Output of a DFT surrogate for materials that may not exist (not first-principles results):

InMo₃N₅(010) slab (#38) | ML-r2SCAN meta-GGA | work function: 4.1 eV
amorphous Ta75P17Ti8 oxide | ML-r²SCAN+rVV10 (remark: a learned potential made the glass) | Young's modulus: 84 GPa
CuPd (110)/HfSi₂ (101) (C49 type) interface | ML-r²SCAN+rVV10 (remark: this method failed a lab check) | work of separation: 3.6 J/m²
Fe15O16 (C2/m) | ML-r²SCAN+U (remark: without LO-TO splitting) | top optical phonon: 556 cm⁻¹